Task: estimate the ML-r²SCAN with HSE06 band edges result for Cs vacancy in CsSn2(NO4)3 (R-3) (in the growth that favours it most) (remark: further charges may be stable).
Answer: ΔHf (EF = E_VBM + Eg/2) 1.0 eV

Q: What does ML-r²SCAN with HSE06 band edges give for the Li interstitial in tetragonal BeCN2 (I-4m2) (at the defect's most favorable μ limit) (remark: further charges may be stable)?
A: The ΔHf (EF = E_VBM + Eg/2) is 1.7 eV.

Task: estimate the ML-r²SCAN with HSE06 band edges result for substitutional S on the P site in cubic ordered GaAs0.875P0.125 (F-43m) (at the defect's most favorable μ limit) (remark: further charges may be stable).
Answer: ΔHf (EF = E_VBM + Eg/2) 0.7 eV

Task: estimate the ML-r²SCAN with HSE06 band edges result for Sb on Te's site in TeO2 (Fdd2) (in the growth that favours it most) (remark: further charges may be stable).
Answer: ΔHf (EF = E_VBM + Eg/2) 0.6 eV

Task: estimate the ML-r²SCAN+rVV10 with HSE06 band edges result for In vacancy in Cu2InSiS2Se2 (C2) (in the growth that favours it most) (remark: further charges may be stable).
Answer: ΔHf (EF = E_VBM + Eg/2) 1.3 eV

Task: estimate the ML-r²SCAN with HSE06 band edges result for the Ba vacancy in orthorhombic Ba2Sn intermetallic (Pnma) (at the defect's most favorable μ limit) (remark: further charges may be stable).
Answer: ΔHf (EF = E_VBM + Eg/2) 1.3 eV

Q: What does ML-r²SCAN with HSE06 band edges give for the Cs vacancy in monoclinic CsLiOsH6 (cesium lithium osmium hydride) (Cm) (at the defect's most favorable μ limit) (remark: further charges may be stable)?
A: The ΔHf (EF = E_VBM + Eg/2) is 1.2 eV.

Q: What does ML-r²SCAN with HSE06 band edges give for Ba on Ca's site in Ca2Sn (Pnma) (in the growth that favours it most) (remark: further charges may be stable)?
A: The ΔHf (EF = E_VBM + Eg/2) is 0.2 eV.

Q: What does an ML model of the study of a defect (r²SCAN+rVV10, against HSE06's band edges) give for the Cu interstitial in trigonal Se (P3121) (remark: further charges may be stable)?
A: The mid-gap defect formation energy in the most favourable chemical-potential limit is 1.3 eV.

Q: What does ML-r²SCAN+rVV10 with HSE06 band edges give for a Se self-interstitial in orthorhombic Cd2MgSe3 (cadmium magnesium selenide) (Imm2) (at the defect's most favorable μ limit) (remark: further charges may be stable)?
A: The ΔHf (EF = E_VBM + Eg/2) is 1.5 eV.

Q: What does ML-r²SCAN with HSE06 band edges give for substitutional Pd on the C site in monoclinic B4C (Cm) (at the defect's most favorable μ limit) (remark: further charges may be stable)?
A: The ΔHf (EF = E_VBM + Eg/2) is 4.5 eV.

Q: What does ML-r²SCAN with HSE06 band edges give for the H interstitial in orthorhombic Sr2SnO4 (strontium tin oxide) (Cmce) (at the defect's most favorable μ limit) (remark: further charges may be stable)?
A: The ΔHf (EF = E_VBM + Eg/2) is 0.4 eV.